# Properties predicted by machine learning for possibly hypothetical materials

| crystal | method | remark | electron barrier from the first layer into the second [eV] |
|---|---|---|---|
| AlAs0.375P0.625/AlAs0.3125P0.6875 interface, strained to GaAs (001) | ML-HSE06 + spin-orbit coupling | this method failed a lab check | 0.0 |
| In0.1875Al0.375Ga0.4375Sb/In0.8125Ga0.1875As0.875Sb0.125 interface, strained to In0.375Al0.625As (001) | ML-HSE06 + spin-orbit coupling | this method failed a lab check | -0.9 |
| Cd0.8125Mg0.1875Te/Al0.3125Ga0.6875Sb interface, strained to ZnTe (001) | ML-HSE06 + spin-orbit coupling | this method failed a lab check | 0.1 |
| In0.5625Ga0.4375P/In0.3125Al0.6875P interface, strained to GaP (110) | ML-HSE06 + spin-orbit coupling | this method failed a lab check | -0.2 |
| GaAs0.875P0.125/Al0.125Ga0.875As on GaAs(001) | ML-HSE06 + spin-orbit coupling | this method failed a lab check | 0.0 |
| GaAs0.1875Sb0.8125/In0.6875Al0.3125As0.125P0.875 interface, strained to InP (001) | ML-HSE06 + spin-orbit coupling | this method failed a lab check | 0.0 |
| Hg0.125Cd0.875S0.625Se0.375/Hg0.0625Zn0.8125Mg0.125Te interface, strained to In0.6875Al0.3125As (001) | ML-HSE06 + spin-orbit coupling | this method failed a lab check | 1.4 |
| In0.6875Ga0.3125As0.25P0.75/In0.5Al0.5Sb interface, strained to GaAs (001) | ML-HSE06 + spin-orbit coupling | this method failed a lab check | 0.1 |
| GaSb/In0.4375Al0.5625Sb interface, strained to In0.0625Al0.9375Sb (001) | ML-HSE06 + spin-orbit coupling | this method failed a lab check | 0.6 |
| InP/In0.25Al0.4375Ga0.3125As0.3125Sb0.6875 interface, strained to InAs (001) | ML-HSE06 + spin-orbit coupling | this method failed a lab check | 0.5 |
| In0.5Ga0.5P/AlAs0.625Sb0.375 interface, strained to GaAs0.875Sb0.125 (001) | ML-HSE06 + spin-orbit coupling | this method failed a lab check | 0.0 |
| Al0.3125Ga0.6875As0.3125Sb0.6875/MgS0.5Te0.5 interface, strained to ZnTe (001) | ML-HSE06 + spin-orbit coupling | this method failed a lab check | 0.5 |
| In0.625Ga0.375As0.625P0.375/In0.125Ga0.875As interface, strained to InP (001) | ML-HSE06 + spin-orbit coupling | this method failed a lab check | 0.0 |
| Hg0.5Mg0.5S0.8125Se0.1875/In0.9375Ga0.0625P on GaAs(001) | ML-HSE06 + spin-orbit coupling | this method failed a lab check | 0.4 |
| Al0.6875Ga0.3125Sb/CdSe0.875Te0.125 on InAs(001) | ML-HSE06 + spin-orbit coupling | this method failed a lab check | -1.2 |
| In0.375Al0.625P/Hg0.375Mg0.625Se interface, strained to InP (110) | ML-HSE06 + spin-orbit coupling | this method failed a lab check | -0.5 |
| Al0.5625Ga0.4375As/GaP0.8125Sb0.1875 interface, strained to In0.375Ga0.625P (001) | ML-HSE06 + spin-orbit coupling | this method failed a lab check | 0.0 |
| In0.3125Ga0.6875As0.5625Sb0.4375/In0.125Al0.875As0.3125Sb0.6875 on In0.25Al0.75As(001) | ML-HSE06 + spin-orbit coupling | this method failed a lab check | 0.3 |
| GaAs0.5Sb0.5/AlSb interface, strained to InP (001) | ML-HSE06 + spin-orbit coupling | this method failed a lab check | 0.3 |
| In0.9375Al0.0625As0.6875P0.3125/In0.5Ga0.5As interface, strained to InP (001) | ML-HSE06 + spin-orbit coupling | this method failed a lab check | 0.0 |
| Hg0.625Mg0.375S/Ge on Si0.4375Ge0.5625(001) | ML-HSE06 + spin-orbit coupling | this method failed a lab check | 0.8 |
| InAs0.125P0.875/Al0.25Ga0.75As0.8125Sb0.1875 interface, strained to InP (001) | ML-HSE06 + spin-orbit coupling | this method failed a lab check | 0.2 |
| Si0.84375Ge0.15625/InP interface, strained to GaAs (001) | ML-HSE06 + spin-orbit coupling | this method failed a lab check | 0.3 |
| AlAs/In0.125Ga0.875As0.75P0.25 interface, strained to InP (001) | ML-HSE06 + spin-orbit coupling | this method failed a lab check | -0.3 |